Estimates for ideal, clean interfaces

zircon-type calcium chromate (101) on top of spinel zinc thioaluminate (110) | surrogate r2SCAN+rVV10 | work of separation (WoS) 0.59 J/m2
tetragonal Hf5Te4(100) on top of orthorhombic germanium selenide (001) | surrogate r2SCAN+rVV10 (remark: this method failed a lab check: work of separation) | work of separation (WoS) 1.07 J/m2
hexagonal ZrNi3(10-11) on top of hcp osmium(0001) | surrogate r2SCAN+rVV10 | work of separation (WoS) 4.87 J/m2
orthorhombic SrSn(010) on top of rhombohedral antimony(0001) | surrogate r2SCAN+rVV10 | work of separation (WoS) 0.67 J/m2
B2 VTc(110) on top of trigonal strontium metaantimonate (10-11) | surrogate r2SCAN+rVV10 (remark: this method failed a lab check: work of separation) | work of separation (WoS) 2.84 J/m2
orthorhombic Y4C5(100) on top of tetragonal strontium tungstate (001) | surrogate r2SCAN+rVV10 (remark: this method failed a lab check: work of separation) | work of separation (WoS) 1.15 J/m2
tetragonal copper dialuminide (101) on top of scheelite-type hafnium germanate (001) | surrogate r2SCAN+rVV10 (remark: this method failed a lab check: work of separation) | work of separation (WoS) 1.25 J/m2
P-6m2 MoP(10-10) on R-3m NaYS2(0001) | surrogate r2SCAN+rVV10 (remark: this method failed a lab check: work of separation) | work of separation (WoS) 0.39 J/m2
Co(0001) on Mo2N(100) (anti-anatase structure) | surrogate r2SCAN+rVV10 (remark: this method has passed no lab check, and failed one on pairs that react) | interfacial cleavage energy 3.74 J/m2
orthorhombic Pt2Ge3(100) on top of L21 Co2FeAl(111) | surrogate r2SCAN+rVV10 | work of separation (WoS) 3.81 J/m2
fcc palladium(110) on top of tetragonal bismuth oxytelluride (101) | surrogate r2SCAN+rVV10 (remark: this method failed a lab check: work of separation) | work of separation (WoS) 1.9 J/m2
ZrSi2-type hafnium digermanide (001) on top of cubic Laves phase PrPt2(110) | surrogate r2SCAN+rVV10 | work of separation (WoS) 2.96 J/m2
Y(0001) on C(001) (diamond structure) | surrogate r2SCAN+rVV10 (remark: this method failed its lab check) | interfacial cleavage energy 4.32 J/m2
orthorhombic OsAs2(010) on top of cubic hafnium oxide (111) | surrogate r2SCAN+rVV10 | work of separation (WoS) 0.79 J/m2
tetragonal Zr2Ni(211) on top of rhombohedral NaHoS2(10-14) | surrogate r2SCAN+rVV10 (remark: this method failed a lab check: work of separation) | work of separation (WoS) 1.61 J/m2
orthorhombic Nb5B6(010) on top of cubic sodium bromide (100) | surrogate r2SCAN+rVV10 (remark: this method failed a lab check: work of separation) | work of separation (WoS) 0.63 J/m2